According to ML-r2SCAN and HSE06, SnPd2F8 (space group C2/m) has a highest LO frequency of the IR-active modes of 648 1/cm.